Calculated results with some random noise added

According to approximate HSE, an Al vacancy defect complexed with an Y-on-Al substitution (Vac(Al)–Y(Al)) in alpha-alumina (remark: Y_Al–v_Al can rearrange into a lower defect) has a (0/-1) charge transition level above the VBM of 1.8 eV.
At the approximate HSE level, a Si-on-Hf substitution complexed with a Mg-on-Hf substitution (Si(Hf)–Mg(Hf)) in monoclinic hafnium oxide in P2_1/c (remark: the host may rearrange around Mg_Hf–Si_Hf(+1); a lower state of Mg_Hf–Si_Hf(+1) may be missing; the host may rearrange around Mg_Hf–Si_Hf(0)) shows a (+1/0) charge transition level above the VBM of 0.79 eV.